Approximate values from a learned model for known or invented materials.

With ML-r²SCAN, we obtain for the (001) surface of KHO [Pnma] an ionization potential of 4.20 eV.
Calculations on rhombohedral SnMg₃O₅ [R3̄m, No. 166] with ML-r²SCAN+rVV10 (remark: without LO-TO splitting) yield a highest-frequency Γ mode without LO–TO splitting of 713 cm^-1.
Calculations on Zn on Ge's site in CaMgGe [Pnma] (in the growth that favours it most) with ML-r²SCAN with HSE06 band edges (remark: further charges may be stable) yield a defect formation energy with E_F halfway between the VBM and CBM of 1.02 eV.
Calculations on the I4/mmm NbPd₃ (112)/C2/c Nb₂O₅ (100) contact with ML-r²SCAN+rVV10 with HSE06 band edges (remark: this method failed a lab check) yield a Φ_Bn of 0.49 eV.
With ML-RPBE, we obtain for the tetragonal Be₄P₂S (100) surface [P4₂/mnm, No. 136] an OH adsorption energy (RPBE) of -0.40 eV.
Calculations on the (121) surface of AuIn4Te3 [P2/c] with ML-r²SCAN yield a WF of 4.38 eV.
Calculations on Y8Mg6Sc3In3Pd5 [P-4m2] with ML-r²SCAN yield an enthalpy of formation of -0.56 eV atom⁻¹.
Calculations on amorphous Hf62B22La10Sc6 oxide with ML-r²SCAN with HSE06's shift (remark: a learned potential made the glass; this method failed a lab check) yield an estimated band gap energy by the Tauc method of 5.66 eV.
Calculations on the orthorhombic V₃Ta₃B₄ (115) surface [Amm2, No. 38] with ML-r²SCAN yield a H adsorption energy (r2SCAN) of -1.22 eV.
Calculations on a V contact on ZnSe (110) with ML-r²SCAN yield a γ_int of 0.48 J m⁻².
Calculations on the orthorhombic Ir₃TbCa (111) surface [Cmcm, No. 63] with ML-r²SCAN yield a WF of 3.51 eV.
With ML-r²SCAN+rVV10 with HSE06 band edges, we obtain for the P6₃/mmc Dy (101̄0)/Fm3̄m TmN (100) contact (remark: this method failed a lab check; 4f levels left out) a Φ_Bn of -0.28 eV.